Estimates from a network trained on simulations for possibly hypothetical materials.

ML-r2SCAN+rVV10 with HSE06 band edges predicts that an orthorhombic Zr3AlN(001)/cubic nickel oxide (100) stack (remark: this method failed a lab check) has an electron barrier of 2.2 eV. ML-r2SCAN+rVV10 predicts that F-43m CdS(110) on R-3m Al4C3(0001) (remark: this method failed a lab check) has a work of separation of 0.5 J/m². ML-r2SCAN predicts that RhCu9Al8(10-11) surface (P-3m1, no. 164) has a work function of 4.5 eV. ML-r2SCAN+rVV10 with HSE06 band edges gives a cubic aluminum(100)/tetragonal tin disulfide (100) stack (remark: this method failed a lab check) an electron barrier of -0.1 eV. ML-HSE06 predicts that Ac substituting for Sc (Ac_Sc) in ScPSe3S (P-1, no. 2) (remark: further charges may be stable) has a transition level above valence band (0/-1) of 2.0 eV. ML-r2SCAN predicts that the (100) surface of ScRuSi3 (I4mm) has a surface energy of 1.3 J/m2. an ML model of a dielectric-dependent hybrid with spin–orbit coupling predicts that the β-(InxGa1−x)2O3 (x = 0.125)/β-AlInxGa1−xO3 (x = 0.25) interface, pseudomorphic on β-Al1.25In0.5Ga0.25O3(010) (remark: this method failed a lab check) has a hole barrier from the first layer into the second of 0.0 eV. ML-HSE06 gives Ba2SrLa4Be2O12(0001) surface (P3, no. 143) (from the bulk band edges) an ionization potential of 4.5 eV. ML-r2SCAN predicts that MgWMoN4(10-3) surface (P1, no. 1) has an ionization potential of 4.3 eV. ML-HSE06 gives HfGe (C2, no. 5) a predicted band gap of 0.0 eV. ML-r2SCAN+rVV10 gives scandium trialuminide (111)/boron phosphide (110) (remark: this method failed a lab check) a work of separation of 2.1 J/m². ML-r2SCAN and r2SCAN+rVV10 gives RbYTe6As4 (P2_12_12_1, no. 19) an electronic permittivity of 12. ML-r2SCAN predicts that TiB2(10-11) surface (P6/mmm, no. 191) has an adsorption energy of O by r2SCAN of -2.2 eV. ML-r2SCAN with HSE06 band edges predicts that Sr substituting for Cs (Sr_Cs) in Cs2HfO3 (Cmc2_1, no. 36) (remark: further charges may be stable) has a transition level above valence band (0/-1) of 5.1 eV. ML-r2SCAN with HSE06's shift gives a-Sc–Ta–Al–O (20.2 at.% Sc, 9.7 at.% Ta, 6.1 at.% Al and 63.9 at.% O) (remark: a learned potential made the glass; this method failed a lab check) a predicted Tauc gap of 5.1 eV. ML-r2SCAN gives ordered K0.25Na0.75Li3SiO4(001) surface (I4/m, no. 87) a surface energy of 0.9 J/m2.